ML estimates (not simulated directly)

Calculations on SiB7Pd8 (space group No. 62) with ML-DFT (r2SCAN) yield a Poisson ratio of 0.35. Calculations on Al8Mg5Y2Si2 (space group No. 65) with ML-DFT (r2SCAN) yield a Poisson ratio of 0.26. Calculations on Mo9SnCu2Zn12 (space group No. 123) with ML-DFT (r2SCAN) yield a Poisson ratio of 0.32. With ML-DFT (r2SCAN), we obtain for RuTeSe (space group Pmn21) a Poisson ratio of 0.24. Calculations on ordered GaRuSn0.5Si0.5 (space group No. 99) with ML-DFT (r2SCAN) yield a Poisson ratio of 0.28. Calculations on SnTi3Gd2Po4O19 (space group No. 5) with ML-DFT (r2SCAN) yield a Poisson ratio of 0.25. Calculations on Nb8V2Pd (space group C2/m) with ML-DFT (r2SCAN) yield a Poisson ratio of 0.38. With ML-DFT (r2SCAN), we obtain for Rh4RuTa5 (space group No. 123) a Poisson ratio of 0.36. Calculations on Ta2Ti3B4Mo (space group P4/mbm) with ML-DFT (r2SCAN) yield a Poisson ratio of 0.21. With ML-DFT (r2SCAN), we obtain for O2Au3Fe3 (space group No. 189) a Poisson ratio of 0.38. With ML-DFT (r2SCAN), we obtain for CuPt2 (space group No. 164) a Poisson ratio of 0.35. Calculations on GaScCa3Si3O12 (space group No. 206) with ML-r²SCAN+U yield a Poisson ratio of 0.26. Calculations on RaCa5Se6 (space group No. 12) with ML-r²SCAN+rVV10 yield a Poisson ratio of 0.24. Calculations on TiHg2O4 (space group No. 70) with ML-r²SCAN+U yield a Poisson ratio of 0.37. Calculations on MnTiSiO6 (space group R3m) with ML-r²SCAN+U yield a Poisson ratio of 0.28. Calculations on Pt9Ti2Ge (space group No. 123) with ML-DFT (r2SCAN) yield a Poisson ratio of 0.34.